{"formula": "rhombohedral KRhF6 (potassium rhodium fluoride)", "sg": "R-3, no. 148", "xc": "ML-r2SCAN and HSE06", "static k value": 5.68}
{"formula": "monoclinic NiRhTe4 (nickel rhodium telluride)", "sg": "C2/m, no. 12", "xc": "ML-r2SCAN+rVV10", "B_0 [GPa]": 57}
{"formula": "monolayer antimonene on V(110)", "xc": "ML-r2SCAN+rVV10", "unrelaxed work of separation W_sep [J/m^2]": 1.89}
{"formula": "HfMo2 on ZnTe(001)", "xc": "ML-DFT-r2SCAN", "interface energy [J/m^2]": 0.80}
{"formula": "hexagonal Rb6TcP4 (rubidium technetium phosphide)", "sg": "P6_3mc, no. 186", "case": "(11-22) surface plane", "xc": "ML-r2SCAN+rVV10", "work function Φ [eV]": 1.85}
{"formula": "Mo", "sg": "Im-3m", "case": "dilute Nb solute", "xc": "ML-DFT-r2SCAN", "heat of solution ΔH_sol from the pure element [eV]": -0.48}
{"formula": "tetragonal Sr2Fe4Zn3Ge (strontium iron zinc germanide)", "sg": "P-4m2, no. 115", "xc": "ML-DFT-r2SCAN", "estimated band gap [eV]": 0.00}
{"formula": "4H-SiC with an a-Zr0.8Ca0.2O1.4 overlayer", "xc": "ML-r2SCAN with hybrid band edges", "remark": "a learned potential made the glass; this method failed a lab check", "electron tunneling barrier [eV]": 0.16}